| Crystal | Space group | System | Theory | Result |
|---|---|---|---|---|
| GeSnO4 | Cmmm | (100) surface, from the bulk band edges | ML-HSE06 hybrid DFT | EA 6.32 eV |
| Ge16H12O5S | P-1 | - | ML-r²SCAN+rVV10 shifted to the HSE06 gap | direct absorption edge (α = 10 μm⁻¹) 2.74 eV |
| Ca2O2Bi3 | C2/m | - | ML-r²SCAN+rVV10 | DOS at the Fermi level 0.213 per eV per atom |
| Sr3Si3Pd2Se6O7 | P2_12_12_1 | - | ML-r2SCAN meta-GGA | vibrational Helmholtz free energy at 100 K 51.8 meV per atom |